Estimates, from a fitted model

Columns: ML-estimated bulk modulus [GPa]; ML-estimated shear modulus G [gigapascals]; ML-estimated highest Raman-active frequency [cm^-1]; ML-estimated melting temperature T_m [K]
TbGaGe (P-62m): 79, 45.7, 243, 1446
LiC2O4N2H8Br: 16.4, 9.0, 3600, 482
Te7Rh3: 96, 49.5, 215, 1340
Mg0.85Cd0.15Ga2O4: 182, 82, 742, 1982
AgCoSe2: 73, 23.4, 267, 1083
Cd2FeH6: 59, 30.4, 1967, 737
Mo2Ga2N: 168, 89, 570, 1494
V0.89Cr0.11: 168, 49.3, 295, 1984